Estimates, from a fitted model

Columns: ML-estimated band gap [eV]; ML-estimated characteristic Debye temperature [kelvin]
Ag2PRb 1.5 165
MgOSSb 2.1 299
Zn0.8Fe0.2S 2.6 327
Ba2Sn 0.66 144
BeHfO3 6.5 585
Cd0.85Zn0.15Mg4SeTe4 2.7 194
Cs2.92Rb0.08Ag4B7O14 3.4 237
NdCoO1.7Se0.3 1.2 322
Ce4FeS10Y2 1.5 290
Mn2O7Sr3 1.4 481
InH8.7Li0.3N3Cl3 4.7 291
InGa0.7Al0.3S2Se 2.6 236
SnCdZn2Se2S2 2.0 226
BaHgSb2Sr 0.43 175
AsBaNaSe3 2.0 181
Dy2.6LaS6Sc0.4 2.1 291